Formula, Space group, System, Theory, Remark, Result
CaGaSnH, "P3m1, #156", vacancy on the tin sublattice (V_{Sn}), ML-HSE06, further charges may be stable, ε(0/-) − E_v 0.3 eV
ErAgTe2O8, P1, -, ML-HSE06, without LO-TO splitting, highest-frequency Γ mode without LO–TO splitting 810 cm-1
In0.1875Al0.8125As0.875Sb0.125/InAs1−xPx (x = 0.6875) interface on InP(001), -, -, ML-HSE06 + SOC, this method failed a lab check, E_c(second layer) - E_c(first layer) -0.7 eV
Mg5O4(O2), I4/mmm, (101) surface, an ML model of the study of adsorption in HSE06 (starting from r²SCAN's structures), -, E_ads of CO (HSE06) -1.2 eV
Dy6MnSe5, C2/m, -, ML-r2SCAN, -, Drude plasma frequency calculated with r2SCAN 2.3 eV
pyrite-type CoPS, -, "vacancy on the cobalt sublattice (V_{Co}), growth conditions most conducive to defect formation", ML-r²SCAN+rVV10 with HSE06 band edges, further charges may be stable, energy of defect formation with the Fermi level at the gap centre 2.9 eV
La4ZrRuPt6Rh, "R3m, #160", -, ML-r2SCAN, -, formation energy -1.0 eV/atom
CuAl4Ge, "Cmmm, #65", -, ML-r2SCAN, -, bulk modulus K 94 GPa